Estimated by a model fitted to DFT

[ML-estimated r²SCAN+rVV10] BaPd(010) [Cmcm] grown on Au(100) [Fm-3m]: work of interfacial separation = 1.8 J/m²
[ML-estimated r²SCAN+rVV10] Fm-3m PtSn2(111) on Pnma BaCl2(001) (remark: this method failed a lab check: work of separation): work of interfacial separation = 0.5 J/m²
[ML-estimated r²SCAN+rVV10] TmAu(111) [Pm-3m] grown on GeTe(11-20) [R3m] (remark: this method failed a lab check: work of separation): work of interfacial separation = 2.1 J/m²
[ML-estimated r²SCAN+rVV10] Pd4Se(100) [P-42_1c] grown on CoAl2O4(110) [Fd-3m] (remark: this method failed a lab check: work of separation): work of interfacial separation = 1.6 J/m²
[ML-estimated r²SCAN+rVV10] ZrPtGe(001) [Pnma] grown on Bi2Te3(0001) [R-3m] (remark: this method failed a lab check: work of separation): work of interfacial separation = 1.1 J/m²
[ML-estimated r²SCAN+rVV10] Sn(100) on AlN(10−10) (wurtzite structure) (remark: this method failed its lab check): work of separation (WoS) = 1.2 J/m²
[ML-estimated r²SCAN+rVV10] P4/mmm MnGa(001) on Pm-3n Cr3Si(100): work of interfacial separation = 4.4 J/m²
[ML-estimated r²SCAN+rVV10] FePt(101) [P4/mmm] grown on TaVO5(100) [Pnma] (remark: this method failed a lab check: work of separation): work of interfacial separation = 0.6 J/m²
[ML-estimated r²SCAN+rVV10] Fm-3m Ir(111) on Pm-3n Nb3Ge(111): work of interfacial separation = 4.7 J/m²
[ML-estimated r²SCAN+rVV10] Pb3O4(100) [Pbam] grown on Sr3SiO(100) [Pnma]: work of interfacial separation = 1.8 J/m²
[ML-estimated r²SCAN+rVV10] RuB2(100) [Pmmn] grown on NdSe2(10-2) [P2_1/c] (remark: this method failed a lab check: work of separation): work of interfacial separation = 1.8 J/m²
[ML-estimated r²SCAN+rVV10] LaZn5(0001) [P6/mmm] grown on NbIr3(110) [Pm-3m]: work of interfacial separation = 4.2 J/m²